Within ML-HSE06 with spin–orbit coupling, GaAs/Zn0.375Cd0.625S on GaAs(001) (remark: this method failed a lab check) is found to have a CBO (Zn$_{0.375}$Cd$_{0.625}$S − GaAs) of -0.3 eV.
Within ML-r2SCAN, a neutral O vacancy in BaZrO3 (C2/c) (O-rich) is found to have an E$_{form}$ of 6.6 eV.
bilayer HfSe3 was studied in ML-r2SCAN+rVV10 (remark: this method failed a lab check), where its work of adhesion equals 0.34 J m-2.
Within ML-r2SCAN+rVV10, P4/mmm MnPt(101) on F-43m AlSb(110) (remark: this method failed a lab check) is found to have an interfacial work of separation of 1.9 J m-2.
Within ML-r2SCAN+U, SrCdHf2O6 (#26) (temperature: 300 K) is found to have a monoisotopic lattice thermal conductivity of 2.7 W/(m·K).
Within ML-r2SCAN, Tc$_2$VTi (P4/mmm) is found to have a plasma energy of 6.6 eV.
Within ML-r2SCANh, PtSi$_7$O$_{16}$ (C2) is found to have an E$_{form}$ of -2.7 eV per atom.
the junction between InAlAs (In fraction 0.6875) and InAlAs (In fraction 0.875) on InP(001) was studied in ML-HSE06 with spin–orbit coupling (remark: this method failed a lab check), where its CBO (In$_{0.875}$Al$_{0.125}$As − In$_{0.6875}$Al$_{0.3125}$As) equals -0.3 eV.
Within ML-r2SCAN, the (010) face of NbSc$_2$LiN$_4$ (Pmn2$_1$) is found to have an E$_{surf}$ of 1.2 J m-2.
Zn$_4$Cu$_3$ (I$\bar{4}$3m) was studied in ML-r2SCAN, where its resistivity ρ at 300 K equals 5 micro-ohm cm.
One gallium and one germanium atom with their lattice sites swapped in Ga$_2$LaGe$_2$ (P$\bar{3}$m1) (charge: 0) was studied in ML-r2SCAN, where its formation energy of a pair of neighbouring anti-site defects equals 0.5 eV.
Within ML-r2SCAN, Ti9ZnFe6Ni4Pd2 (P-42m) is found to have a shear modulus G of 62 GPa.
Vanadium at the germanium position in GeS$_2$ (germanium disulphide) (I$\bar{4}$2d) was studied in ML-HSE06 (remark: further charges may be stable), where its transition level ε(+/0) measured from the VBM equals 0.6 eV.
Within ML-r2SCAN+rVV10, amorphous Ge$_{11}$Sb$_{39}$Te$_{30}$Se$_{20}$ (remark: a learned potential made the glass) is found to have a mass density of 5.6 g cm⁻³.
Within ML-r2SCAN, Ga$_6$Gd$_4$O$_{15}$ (Cm) is found to have a static dielectric constant ε$_0$ of 17.
Within ML-r2SCAN with HSE06 band edges, Fe on SiGe(001) (remark: this method failed a lab check) is found to have a Schottky barrier to the conduction band of 0.7 eV.